compound & symmetry & system & theory & remark & result \\
\hline
magnesium zinc telluride MgZnTe$_{2}$ & Pm & - & ML-r2SCAN+rVV10 & without LO-TO splitting & highest phonon wavenumber at q = 0 (without LO–TO splitting) 276 cm-1 \\
HgSbF$_{7}$ & Pnma & - & ML-r2SCAN+rVV10 & - & compression modulus 30 GPa \\
BaSr$_{7}$Al$_{12}$O$_{24}$Se$_{2}$ & R3m & (21$\bar{3}$1) surface & ML-r2SCAN meta-GGA & - & γ$_{surf}$ 1.3 J m⁻² \\
Al$_{8}$In$_{7}$GaSb$_{14}$As$_{2}$ & P6$_{3}$ & Al vacancy diffusion, ion charge: 3, path: the easiest & ML-r2SCAN+rVV10 on a learned potential's paths & - & migration energy 1.7 eV \\
amorphous Si72B18H10 at 2.265 g/cm³ & - & - & ML-r2SCAN+rVV10 & a learned potential made the glass & elastic modulus 115 GPa \\
film of orthorhombic NbB(111) on orthorhombic ZrS$_{2}$(100) & - & - & ML-r2SCAN+rVV10 with HSE06 band edges & this method failed a lab check & Φ$_{Bn}$ 0.3 eV \\
C16H14CuIN2S3 & P-4 & - & ML-r2SCAN+rVV10 & - & compression modulus 12 GPa \\
TiZn$_{3}$/GaN(000$\bar{1}$) stack & - & - & ML-r2SCAN with HSE06 band edges & this method failed a lab check & Φ$_{Bn}$ 1.1 eV \\
amorphous Si56Zr29B15 oxide & - & - & ML-r2SCAN meta-GGA & a learned potential made the glass & low-frequency dielectric constant 6.9 \\
Pnma IrSi(011) on R-3m BaSiF6(11-20) & - & - & ML-r2SCAN+rVV10 & this method failed a lab check & work of interfacial separation 0.3 J m⁻² \\
film of rhombohedral Bi$_{3}$Se$_{4}$(0001) on orthorhombic YCuS$_{2}$(100), coincidence cell 2 & - & - & ML-r2SCAN+rVV10 with HSE06 band edges & this method failed a lab check & Φ$_{Bn}$ 1.3 eV \\
film of rutile IrO$_{2}$(100) on rhombohedral Bi$_{2}$Te$_{2}$S(0001) & - & - & ML-r2SCAN+rVV10 with HSE06 band edges & this method failed a lab check & Φ$_{Bn}$ -0.2 eV \\
crystalline Mo$_{3}$HfCo$_{4}$/a-HfO$_{2}$ stack & - & - & ML-r2SCAN meta-GGA & a learned potential made the glass; this method failed a lab check & EWF 4.0 eV \\
TiSiO$_{4}$ & I4$_{1}$/a & point defect $\mathrm{P_{Si}}$ & ML-HSE06 hybrid DFT & further charges may be stable & (+/0) thermodynamic transition level above the valence band edge 3.7 eV \\
fluorite-type PtIn$_{2}$(111)/L12 NbRh$_{3}$(100) junction, coincidence cell 2 & - & - & ML-r2SCAN+rVV10 & this method failed a lab check & work of interfacial separation 3.0 J m⁻² \\
sodium mercury sulfide Na$_{6}$HgS$_{3}$ & I4/mmm & (101) surface & ML-r2SCAN+rVV10 & - & γ$_{surf}$ 0.4 J m⁻² \\